Machine-learning estimates, not calculations

carbon (space group #227), complex of substitutional Re and Be at an interstitial site (Re(C)–Beᵢ) by surrogate HSE06 => binding energy (positive if they attract) (Fermi level at the conduction band's bottom) 2.26 eV